Approximate values: calculated results with some random noise added.

Next is MoSeTe on WSTe (remark: this method failed a lab check: barrier for holes), where approximate r²SCAN+rVV10 with HSE06 band edges puts the Ev(WSTe) - Ev(MoSeTe) at about 0.94 eV.
With the approximate r²SCAN+rVV10 with HSE06 band edges functional, the Ev(ZrNBr) - Ev(GaS) for the GaS/ZrNBr vdW heterojunction (remark: this method failed a lab check: barrier for holes) works out to -0.1 eV.
The approximate r²SCAN+rVV10 with HSE06 band edges functional places the Ev(PtSeS) - Ev(Mo0.25W0.75Se2) for Mo0.25W0.75Se2 on PtSeS (remark: this method failed a lab check: barrier for holes) at about -1.51 eV.
When the BN/WTeSe vdW heterojunction (remark: this method failed a lab check: barrier for holes) is treated with approximate r²SCAN+rVV10 with HSE06 band edges, the Ev(WTeSe) - Ev(BN) is 0.5 eV.
Within the approximate r²SCAN+rVV10 with HSE06 band edges approximation, the Ev(BiClTe) - Ev(HfSe2) for the HfSe2/BiClTe vdW heterojunction (remark: this method failed a lab check: barrier for holes) takes the value about -0.16 eV.
Evaluating the Ev(MoTeSe) - Ev(WTeS) for the WTeS/MoTeSe vdW heterojunction (remark: this method failed a lab check: barrier for holes) with approximate r²SCAN+rVV10 with HSE06 band edges gives about -0.2 eV.
As for the WSeTe/HfSe2 vdW heterojunction (remark: unreliable, as it has next to no gap; this method failed a lab check: barrier for holes), the Ev(HfSe2) - Ev(WSeTe) with approximate r²SCAN+rVV10 with HSE06 band edges comes out at about -1.36 eV.
For the PtSTe/MoTeS vdW heterojunction (remark: this method failed a lab check: barrier for holes), the approximate r²SCAN+rVV10 with HSE06 band edges Ev(MoTeS) - Ev(PtSTe) is -1.0 eV.
Evaluating the Ev(phosphorene) - Ev(LaOBr) for the LaOBr/phosphorene vdW heterojunction (remark: this method failed a lab check: barrier for holes) with approximate r²SCAN+rVV10 with HSE06 band edges gives about 2.30 eV.
Checked the approximate r²SCAN+rVV10 with HSE06 band edges Ev(SnSb2Te4) - Ev(WSi2N4) for the WSi2N4/SnSb2Te4 vdW heterojunction (remark: this method failed a lab check: barrier for holes) and got about 0.6 eV.
Approximate r²SCAN+rVV10 with HSE06 band edges Ev(PtSSe) - Ev(WTeSe) for the WTeSe/PtSSe vdW heterojunction (remark: this method failed a lab check: barrier for holes): about -0.6 eV.
With the approximate r²SCAN+rVV10 with HSE06 band edges functional, the Ev(Bi2Te3) - Ev(BiOBr) for the BiOBr/Bi2Te3 vdW heterojunction (remark: this method failed a lab check: barrier for holes) works out to 2.6 eV.
Note on the GeH/SiH vdW heterojunction (remark: this method failed a lab check: barrier for holes): Ev(SiH) - Ev(GeH) with approximate r²SCAN+rVV10 with HSE06 band edges is -0.44 eV.
Modelling the In2Se3-tet/PtS2 vdW heterojunction (remark: this method failed a lab check: barrier for holes) with approximate r²SCAN+rVV10 with HSE06 band edges, one finds that the Ev(PtS2) - Ev(In2Se3-tet) is about -1.52 eV.
At the approximate r²SCAN+rVV10 with HSE06 band edges level, the Ev(WS2) - Ev(Mo0.75W0.25S2) for Mo0.75W0.25S2 on WS2 (remark: this method failed a lab check: barrier for holes) is about 0.79 eV.
Approximate r²SCAN+rVV10 with HSE06 band edges | the WSeTe/PdSe2 vdW heterojunction (remark: this method failed a lab check: barrier for holes) | Ev(PdSe2) - Ev(WSeTe) | about -1.56 eV
The approximate r²SCAN+rVV10 with HSE06 band edges number for the Ev(PtS2) - Ev(In2Se3-tet) of In2Se3-tet on PtS2 (remark: this method failed a lab check: barrier for holes) is about -1.7 eV.
